# Output of a DFT surrogate for known or invented materials

Calculations on hexagonal Na2Ni6YZn9 (P6/mmm) with ML-r2SCAN meta-GGA yield a wavelength of the reflectance dip of 523 nm.

Calculations on monoclinic CdCsGeRbSe4 (C2/c) with ML-r2SCAN+rVV10 yield a V/N of 33.3 A^3/atom.